Surrogate-model predictions for real and hypothetical materials (not calculations)

With ML-r²SCAN with HSE06's shift, we obtain for amorphous Si85Mo8Ga7 oxynitride with 41% N (remark: a learned potential made the glass; this method failed a lab check) an estimated Tauc gap of 3.85 eV.

With ML-r²SCAN+rVV10, we obtain for C<sub>14</sub>H<sub>15</sub>NO in Pc, #7 an effective mass of electrons of 5.2 mₑ.

With ML-r²SCAN with HSE06 band edges, we obtain for Mg on Ga's site in Ag2InGaS4 in I-4 (remark: further charges may be stable) a (−1/0) acceptor level above the valence band of 0.12 eV.

Calculations on TlNa2Au2 in P42/mnm with ML-DFT-r2SCAN yield a room-temperature resistivity of 38.8 μΩ cm.

With ML-DFT-r2SCAN, we obtain for V4CrCuSiW in P-4m2 a plasma energy of 3.05 eV.

With ML-DFT-r2SCAN, we obtain for the (021) surface of Zr5AsP3 in Cm a WF of 3.68 eV.

With ML-r²SCAN+rVV10, we obtain for the Ti<sub>3</sub>B<sub>4</sub> (001) [Immm]/GeTe (110) [Fm-3m] interface (remark: this method failed a lab check) a separation work of 2.34 J m-2.

Calculations on Bi<sub>2</sub>HgSe<sub>4</sub>(0001) in R-3m, #166 with ML-r²SCAN+rVV10 yield an IP of 5.98 eV.

Calculations on the (130) surface of Tl2UO6 in Pbcn with ML-DFT-r2SCAN yield an IP of 6.92 eV.

With ML-r²SCAN with hybrid band edges, we obtain for the 4H-SiC–amorphous TmO<sub>1.09</sub>N<sub>0.27</sub> interface (remark: a learned potential made the glass; this method failed a lab check; 4f levels left out) a conduction band offset (CBO, Tm<sub>1</sub>O<sub>1.09</sub>N<sub>0.27</sub> relative to 4H-SiC) of -0.17 eV.

With ML-DFT-r2SCAN, we obtain for Mg<sub>3</sub>MoO<sub>6</sub> in R3, #146 a clamped-ion permittivity ε<sub>∞</sub> computed with the r2SCAN functional of 4.26.

With ML-DFT-r2SCAN, we obtain for Ca<sub>7</sub>MgAu<sub>16</sub>O<sub>16</sub> in P-6, #174 an optical permittivity ε<sub>opt</sub> of 6.48.

Calculations on gallium(III) sulfide in I4<sub>1</sub>/amd, #141 with ML-DFT-r2SCAN yield an estimated bandgap energy of 1.34 eV.

With ML-DFT-HSE06, we obtain for Ag<sub>2</sub>PTa<sub>3</sub> in Cc, #9 an estimated bandgap energy of 0.00 eV.

Calculations on substitutional sulfur on the antimony site in barium hexafluoroantimonate in P-1, #2 (optimal growth conditions for forming the defect) with ML-r²SCAN+rVV10 with HSE06 band edges (remark: further charges may be stable) yield an energy of defect formation with the Fermi level at the gap centre of 1.05 eV.

Calculations on Sr4Ta2O9 in P63/m with ML-DFT-r2SCAN yield an average linear thermal expansivity at T = 300 K of 8.9 ×10⁻⁶ K⁻¹.

Calculations on K<sub>3</sub>CuSn<sub>3</sub>Te<sub>2</sub>S<sub>5</sub> in R-3c, #167 with ML-r²SCAN+rVV10 yield a hole effective mass of 2.69 mₑ.

With ML-DFT-r2SCAN, we obtain for the (010) surface of La2AuGe6 in Amm2 a surface formation energy of 0.88 J m-2.

With ML-DFT-HSE06, we obtain for Ca<sub>5</sub>SrO<sub>6</sub>(0 1 0) in C2/m, #12 (from the bulk band edges) an IP of 4.86 eV.

Calculations on a missing oxygen atom in ABW-type RbAlSiO<sub>4</sub> with ML-r²SCAN with HSE06 band edges (remark: further charges may be stable) yield a (0/+1) donor level above the valence band of 2.54 eV.

With ML-r²SCAN+rVV10 with HSE06 band edges, we obtain for interstitial H in Na2ZnSiTe4 in I-4 (in the growth that favours it most) (remark: further charges may be stable) an energy of defect formation with the Fermi level at the gap centre of 1.54 eV.

With ML-r²SCAN+U, we obtain for ZnAlO<sub>4</sub>(0 1 1) in Cmcm, #63 (from the bulk band edges) an IP of 6.92 eV.

Calculations on Y as a dilute alloying solute in hafnium in P6<sub>3</sub>/mmc, #194 with ML-DFT-r2SCAN yield an impurity solution energy relative to its pure element of 0.64 eV.

With ML-DFT-r2SCAN, we obtain for Sr<sub>2</sub>(PO<sub>4</sub>)Cl(1 1 1) in P2/m, #10 a surface formation energy of 0.54 J m-2.

With ML-r²SCAN+rVV10, we obtain for Fm-3m Na2S(110) on I-42m Cu2ZnGeS4(001) (remark: this method failed a lab check) a separation work of 0.68 J m-2.

Calculations on Li2YPO in P4/mmm with ML-DFT-r2SCAN yield a hole effective mass of 0.211 mₑ.

With ML-r²SCAN+rVV10 with HSE06 band edges, we obtain for a NbP (101) [I4<sub>1</sub>md]/Cu<sub>3</sub>VSe<sub>4</sub> (110) [P-43m] stack (remark: this method failed a lab check) an E<sub>c</sub> − E<sub>F</sub> at the interface of 0.72 eV.

With ML-DFT-r2SCAN, we obtain for SrMgF<sub>5</sub> in C2/c, #15 (remark: without LO-TO splitting) an ω<sub>max</sub>(Γ) of 518 1/cm.

With ML-DFT-r2SCAN, we obtain for CaIn<sub>2</sub> in P6<sub>3</sub>/mmc, #194 a G of 33.5 GPa.

With ML-r²SCAN+rVV10, we obtain for Na<sub>3</sub>BiRu<sub>2</sub>O<sub>10</sub> in C2/m, #12 a bulk modulus B<sub>0</sub> of 39.6 GPa.

Calculations on MgRu<sub>2</sub>In<sub>2</sub> in P4/mbm, #127 with ML-DFT-r2SCAN yield a formation enthalpy of -0.01 eV/atom.

With ML-r²SCAN+rVV10 with HSE06 band edges, we obtain for monolayer WSSe (Se side down) on PdBi2 (remark: this method failed a lab check) an E<sub>c</sub> − E<sub>F</sub> at the interface of 0.66 eV.